Task: estimate the ML-r²SCAN result for lithium lead chloride (LiPbCl3) in Pnma.
Answer: E_form -1.67 eV per atom